Estimated by a model fitted to DFT

surrogate HSE06 predicts that the O interstitial immediately neighbouring the Te-on-Ge substitution in germanium has a binding energy of the +2 complex of 0.11 eV.

estimated HSE06 predicts that one Cr atom in an interstitial position adjacent to a single Sn atom replacing Ga in wurtzite GaN (P63mc) has a binding energy for E_F pinned at the conduction band's bottom of 0.16 eV.

ML-predicted HSE06 gives Si on O's site next to interstitial Cr in β-Ga2O3 (remark: shallow levels aren't counted) an energy of the +4/+2 transition above the valence band top of 1.71 eV.

ML-estimated HSE06 gives the Ag_W-Mo_W pair in bulk 2H-WS2 a reaction energy gain for Ag_W(-2) + Mo_W(0) → Ag_W–Mo_W(-2) of -0.03 eV.